monolayer PdS2 on As(0001); ML-r2SCAN+rVV10 with HSE06 band edges (remark: this method failed a lab check); n-type SBH 0.55 eV
a-Hf0.91La0.09O1.081N0.582; ML-r2SCAN+rVV10 (remark: a learned potential made the glass); energy of formation from the elements -3.01 eV per atom
corundum-type Co4Nb2O9; ML-r2SCAN+U and HSE06; static relative permittivity 17.3
CoIn2O4 (Fd-3m), at 300 K; ML-r2SCAN+U; phonon thermal conductivity of the isotopically pure crystal 23.7 W m⁻¹ K⁻¹
ZrS3 monolayer/Td-MoTe2; ML-r2SCAN+rVV10; unrelaxed work of adhesion 0.29 J/m²
CuBSe2(103) with a Pd3Sn(100) overlayer; ML-r2SCAN+rVV10 with HSE06 band edges (remark: this method failed a lab check); n-type SBH 1.64 eV
ZnSnSb2(110) on Zn2SnO4(010) [spinel (110)]; ML-r2SCAN+rVV10 with HSE06 band edges; valence band offset (ZnSnSb2 relative to Zn2SnO4) 2.57 eV
Na3Ba(CO3)(NO4) (P21/m); ML-r2SCAN+U and HSE06; electronic contribution to the dielectric constant 2.38
SrNiAg2 (R-3m); ML-r²SCAN; Drude plasma frequency 4.23 eV
Zn8Cd7ReTe8S8 (P1); ML-r²SCAN; formation energy from the elements -0.58 eV per atom
TmAgSe2 (P212121), substitutional Zr on the Tm site (ZrTm); ML-HSE (remark: further charges may be stable; 4f levels left out); (0/−) defect level above the top of the valence band 1.96 eV
RbSmP4O12 (C2/m), T = 300 K; ML-r²SCAN; phonon thermal conductivity of the isotopically pure crystal 1.30 W m⁻¹ K⁻¹